Estimates for ideal, clean interfaces

Within surrogate r²SCAN+rVV10, LaPt2(110)/PdGa(110) is found to have a work of separation of 2.93 J/m².
In(101)/B13C2(01-12) was studied in surrogate r²SCAN+rVV10, where its work of separation equals 2.22 J/m².
a TiAl(101) coating on NbN(110) (rock salt structure) was studied in surrogate r²SCAN+rVV10 (remark: this method has passed no lab check, and failed one on pairs that react), where its work of separation equals 3.58 J/m².
Within surrogate r²SCAN+rVV10, Hf5Si3(10-11)/RbTbS2(10-14) (remark: this method failed a lab check: work of separation) is found to have a work of separation of 1.5 J/m².
Ir(001) on AlF3(10−10) (rhombohedral trifluoride structure) was studied in surrogate r²SCAN+rVV10 (remark: this method failed a lab check: a work of adhesion's change between two substrates), where its work of separation equals 0.28 J/m².
PtTe2(0001)/Na(110) was studied in surrogate r²SCAN+rVV10, where its work of separation equals 0.96 J/m².
YbHg(111)/Zr3AlN(010) was studied in surrogate r²SCAN+rVV10, where its work of separation equals 2.61 J/m².
F-43m NiMnSb(110) on Cmcm NbB(010) was studied in surrogate r²SCAN+rVV10, where its work of separation equals 3.5 J/m².